Predictions of a model fitted to DFT for known or invented materials (not simulated directly):

When NbSn2 on GaN(10-10) is calculated with ML-r²SCAN with HSE06 band edges (remark: this method failed a lab check), the n-type SBH is 0.87 eV.
We ran ML-r²SCAN with HSE06 band edges on c-BN (110) covered by Be5Au (remark: this method failed a lab check) and found that its n-type SBH is 2.74 eV.
We ran ML-r²SCAN with HSE06 band edges on ZrC on GaN(10-10) (remark: this method failed a lab check) and found that its n-type SBH is 0.79 eV.
We ran ML-r²SCAN with HSE06 band edges on Cd2SeTe (110) covered by TiIr (remark: this method failed a lab check) and found that its n-type SBH is -0.24 eV.